These calculated values have been blurred a little, so none is exact.

Here the pairing energy for (V_O-V_Y)^{+2} from V_O^{+2} + V_Y^{0} (positive means attraction) for a complex of the O vacancy and the Y vacancy (V_O–V_Y) in cubic Y2O3 (remark: the host may rearrange around v_O–v_Y(+2)) is given by approximate PBE0 as about 1.39 eV.
System: YGe(001) (Cmcm) on Cs2PtCl6(100) (Fm-3m) (remark: this method failed a lab check: a barrier's change between two metals on one substrate); functional: approximate r2SCAN+rVV10 with HSE06 band edges; n-type barrier height: about 1.2 eV.
Within the approximate DFT-r2SCAN approximation, the segregation energy E_seg from the In0.5Al0.5As interior for boron sitting on aluminum or indium sites where the In0.5Al0.5As layer meets the underlying InP(001) (0.72 × 10¹⁴ atoms per square centimeter) takes the value -0.4 eV.
In the case of Sn interstitial migration in zinc-blende ZnS (F-43m, No. 216, charge state 0) (remark: The lowest form's or the saddle's largest moves, in the smaller cell and then in HSE06, add up to over 0.8 Å, so HSE06's value is less sure), the energy barrier for three-dimensional migration from approximate DFT-r2SCAN is 0.42 eV.
At the approximate DFT-HSE06 level, the pairing energy for EF at midgap (positive means attraction) for F on O's site next to interstitial H in α-quartz SiO2 (P3221) is 1.59 eV.
Note on a complex of an In-on-Ga substitution and a Ga self-interstitial (In_Ga–Ga_i) in wurtzite GaN: pairing energy for neutral defects (positive means attraction) with approximate DFT-HSE06 is -0.22 eV.
The table lists the approximate DFT-HSE06 pairing energy for (C_O-F_i)^{0} from C_O^{+1} + F_i^{-1} (positive means attraction) for C on O's site next to interstitial F in monoclinic ZrO2 (P21/c) (remark: C_O–F_i(0) can rearrange into a lower defect; the host may rearrange around C_O–F_i(0); C_O–F_i can rearrange into a lower defect; F_i can rearrange into a lower defect) as about 2.1 eV.
The approximate DFT-r2SCAN number for the energy of segregation per defect of a Σ3(111) molybdenum grain boundary modeled in a 2-fold supercell with an interstitial oxygen impurity at site 1 is -2.70 eV.
The entry for Cr migration by the interstitial mechanism in SiC (F-43m, 3C, charge +1, unpaired electrons: 5) records the approximate DFT-r2SCAN energy barrier for three-dimensional migration as about 3.32 eV.
When P interstitial migration in polar orthorhombic HfO2 (Pca2_1, No. 29, charge state -1) is treated with approximate DFT-HSE06, the migration barrier along [1 0 0] is 1.0 eV.
Result for a complex of a Zr-on-Sc substitution and H in an interstitial position (Zr_Sc–H_i) in cubic Sc2O3 (Ia-3, No. 206), approximate DFT-r2SCAN level, metastable donor level (+1/0) above Ev: 0.9 eV.
Next is a complex of a P-on-N substitution and a Si-on-Ga substitution (P_N–Si_Ga) in wurtzite GaN (P6_3mc, No. 186), where approximate DFT-HSE06 puts the pairing energy for neutral defects (positive means attraction) at about 0.0 eV.
If you need the pairing energy for (Bi_Ge-N_Ge)^{0} from Bi_Ge^{+1} + N_Ge^{-1} (positive means attraction) for a complex of a substitutional Bi atom and a substitutional N atom (Bi_Ge–N_Ge) in diamond-cubic Ge, approximate DFT-r2SCAN gives 1.4 eV.
If approximate DFT-r2SCAN is used for V_In-mediated Sc_In diffusion in zinc-blende InP (F-43m, No. 216, charge state -3), the resulting energy barrier for three-dimensional migration is 1.7 eV.
If you need the E_seg relative to the bulk for the In-doped a-Mo0.33Si0.67/Si contact (sample 4, dopant on Si site 4 in plane 4, with 4 Si neighbors), approximate r2SCAN (VASP, relaxed, spin orbit: False) gives about -0.59 eV.
